A fitted model's guesses for known or invented materials (not calculations)

Interstitial Ba diffusion in monoclinic Ba$_{2}$Zr$_{8}$Ti$_{3}$O$_{23}$ (space group Cc) (ion charge: 2, path: the easiest) was studied in ML-HSE06 on a learned potential's paths, where its migration barrier equals 2.24 eV. Au substituting for Ge in monoclinic GeSeS (space group P2$_{1}$/c) was studied in ML-HSE06 (remark: further charges may be stable), where its transition level above valence band (0/-1) equals 1.30 eV. Within ML-r2SCAN, tetragonal La$_{3}$Y$_{3}$AlPd (space group I4/mmm) is found to have a predicted band gap of 0.00 eV. Within ML-r2SCAN with HSE06 band edges, ZrW$_{2}$ on an InAs(100) substrate (remark: this method failed a lab check) is found to have an electron barrier of -0.42 eV.